Compound  Space group  Theory  Plasmonic quality −ε1/ε2 at 633 nm
InHfLi  P6<sub>3</sub>/mmc, #194  ML-r2SCAN  0.09
Sn<sub>9</sub>Y<sub>2</sub>Ca  P4/mmm, #123  ML-r2SCAN  1.06
Hf<sub>4</sub>CoS<sub>8</sub>  C2/m, #12  ML-r2SCAN  0.00
Ag7Ga  P-6m2  ML-r²SCAN+rVV10  2.68
Nd2Pt5C  Cmcm  ML-r2SCAN  0.04
OsCo<sub>5</sub>  P-62m, #189  ML-r2SCAN  0.10
Cu<sub>4</sub>GaInZrHf  P-43m, #215  ML-r2SCAN  0.05
Sr2Au3In6  P-62m  ML-r2SCAN  0.31
Al<sub>4</sub>PdFeSr<sub>2</sub>  Amm2, #38  ML-r2SCAN  0.27
Pd<sub>7</sub>NiIn<sub>14</sub>Zn<sub>16</sub>La<sub>2</sub>  C2/c, #15  ML-r2SCAN  0.48
AsSe  Fm-3m  ML-r²SCAN+rVV10  3.74
Y<sub>3</sub>As<sub>2</sub>Te  Immm, #71  ML-r²SCAN+rVV10  0.03
Mg<sub>6</sub>Zn<sub>5</sub>B<sub>2</sub>Pd<sub>4</sub>  Cmmm, #65  ML-r2SCAN  0.88
Pd<sub>2</sub>Pt<sub>3</sub>La  P6/mmm, #191  ML-r2SCAN  0.24
SiSb  Fm-3m, #225  ML-r²SCAN+rVV10  0.91
CuAlNi<sub>2</sub>Sc<sub>4</sub>  R-3m, #166  ML-r2SCAN  0.00
La3Pd2Ga3  P-62m  ML-r2SCAN  0.47
AlIrCa<sub>4</sub>  C2/c, #15  ML-r2SCAN  0.59
Ga<sub>6</sub>Rh<sub>4</sub>Sr  P-6m2, #187  ML-r2SCAN  0.49
Pt6Zn5Pd  Immm  ML-r2SCAN  0.27
NiZnAs4  P4/mcc  ML-r2SCAN  0.10
ScTiSi<sub>4</sub>  Imm2, #44  ML-r2SCAN  0.00
RhCo<sub>4</sub>  I4/m, #87  ML-r2SCAN  0.34
Zn<sub>4</sub>Cr<sub>2</sub>Lu  I4/mmm, #139  ML-r2SCAN  0.03
ordered Zn<sub>0.875</sub>Mg<sub>0.125</sub>  Fm-3m, #225  ML-r²SCAN+rVV10  4.96
Au<sub>2</sub>LaSb<sub>2</sub>  P4/nmm, #129  ML-r2SCAN  0.05
Y6RhAg2  P-62m  ML-r2SCAN  0.21
YZnSnGe3Pt4  P-4m2  ML-r2SCAN  0.09
In<sub>2</sub>GaPd<sub>3</sub>  P6<sub>3</sub>/mmc, #194  ML-r2SCAN  0.40
GaMg<sub>14</sub>Sc  P4/mmm, #123  ML-r2SCAN  1.73
CuPt<sub>2</sub>Y<sub>2</sub>  Immm, #71  ML-r2SCAN  0.15
hexagonal Ca₃Sc₃IrSeCu  P6̄  ML-r2SCAN  0.23